Output of a DFT surrogate for known or invented materials:

ML-r²SCAN shifted to the HSE06 gap run on BaGd2ZrN4 (Cmcm, #63) finished: α_direct at λ = 589 nm = 2 per μm
ML-r²SCAN shifted to the HSE06 gap run on CsAcNb2O7 (P4/mmm) finished: α_direct at λ = 589 nm = 0 per μm
ML-r²SCAN+U shifted to the HSE06 gap run on CoMn2AlO6 (R3, #146) finished: α_direct at λ = 589 nm = 17 per μm
ML-r²SCAN+rVV10 shifted to the HSE06 gap run on MgMn2Se3 (Immm, #71) finished: α_direct at λ = 589 nm = 0 per μm
ML-r²SCAN shifted to the HSE06 gap run on SrRuH8 (I-4m2) finished: α_direct at λ = 589 nm = 0 per μm
ML-r²SCAN shifted to the HSE06 gap run on Na3PrGd2Mo6O24 (I-4) finished: α_direct at λ = 589 nm = 0 per μm
ML-r²SCAN+rVV10 shifted to the HSE06 gap run on CaCd2Sb2 (P4/nmm, #129) finished: α_direct at λ = 589 nm = 20 per μm
ML-r²SCAN+rVV10 shifted to the HSE06 gap run on MgMnGaI6 (P-31c, #163) finished: α_direct at λ = 589 nm = 0 per μm
ML-r²SCAN shifted to the HSE06 gap run on BaHg2F8 (I422, #97) finished: α_direct at λ = 589 nm = 0 per μm
ML-r²SCAN+rVV10 shifted to the HSE06 gap run on CePoP4H4O12 (Amm2, #38) finished: α_direct at λ = 589 nm = 0 per μm
ML-r²SCAN+rVV10 shifted to the HSE06 gap run on Ti7GeTe8Se32 (P2/m, #10) finished: α_direct at λ = 589 nm = 36 per μm
ML-r²SCAN+rVV10 shifted to the HSE06 gap run on Bi3AlS6 (P21/m) finished: α_direct at λ = 589 nm = 0 per μm
ML-r²SCAN shifted to the HSE06 gap+SOC run on Ba13Hg6Bi3P9 (C2/c) finished: α_direct at λ = 589 nm = 32 per μm
ML-r²SCAN+rVV10 shifted to the HSE06 gap run on Rb2NpBr4Cl2 (C2/m, #12) finished: α_direct at λ = 589 nm = 0 per μm
ML-r²SCAN+rVV10 shifted to the HSE06 gap run on N7H5O2I (P21, #4) finished: α_direct at λ = 589 nm = 0 per μm
ML-r²SCAN shifted to the HSE06 gap run on Ca7MnN6 (Fm-3m, #225) finished: α_direct at λ = 589 nm = 7 per μm
ML-r²SCAN+rVV10 shifted to the HSE06 gap run on Ac6Pu3Tl9P4S25 (C2/m, #12) finished: α_direct at λ = 589 nm = 0 per μm
ML-r²SCAN shifted to the HSE06 gap run on ZnPtO3 (P-1) finished: α_direct at λ = 589 nm = 0 per μm
ML-r²SCAN shifted to the HSE06 gap run on Nd3Si2O8Br (C2/c, #15) finished: α_direct at λ = 589 nm = 0 per μm
ML-r²SCAN shifted to the HSE06 gap run on Rb2CeSe3O12 (P-4c2, #116) finished: α_direct at λ = 589 nm = 0 per μm
ML-r²SCAN+U shifted to the HSE06 gap run on NdMn3Co4O12 (R-3, #148) finished: α_direct at λ = 589 nm = 0 per μm
ML-r²SCAN+U shifted to the HSE06 gap run on SrMgFeF7 (P21/c, #14) finished: α_direct at λ = 589 nm = 0 per μm
ML-r²SCAN+rVV10 shifted to the HSE06 gap run on Li2ZnBiH (P21/m, #11) finished: α_direct at λ = 589 nm = 9 per μm
ML-r²SCAN+U+rVV10 shifted to the HSE06 gap run on Cs4SrBe2GeI12 (C2/c, #15) finished: α_direct at λ = 589 nm = 0 per μm
ML-r²SCAN+U shifted to the HSE06 gap run on TiGeTeO6 (Fdd2, #43) finished: α_direct at λ = 589 nm = 0 per μm
ML-r²SCAN+U shifted to the HSE06 gap run on NaLa4CoO8 (Cmmm, #65) finished: α_direct at λ = 589 nm = 0 per μm
ML-r²SCAN+U shifted to the HSE06 gap run on Ac3B6Mo4PO23 (P1, #1) finished: α_direct at λ = 589 nm = 1 per μm
ML-r²SCAN shifted to the HSE06 gap run on LaAcS2Se (I4mm, #107) finished: α_direct at λ = 589 nm = 0 per μm
ML-r²SCAN+rVV10 shifted to the HSE06 gap run on Pd(SeO4)2 (P3, #143) finished: α_direct at λ = 589 nm = 0 per μm
ML-r²SCAN shifted to the HSE06 gap run on NaSr3SbO6 (R-3c, #167) finished: α_direct at λ = 589 nm = 0 per μm
ML-r²SCAN+rVV10 shifted to the HSE06 gap run on Cs2CeUSe6 (Fm-3m, #225) finished: α_direct at λ = 589 nm = 31 per μm
ML-r²SCAN+U shifted to the HSE06 gap run on BaYCuAlO5 (P4mm) finished: α_direct at λ = 589 nm = 0 per μm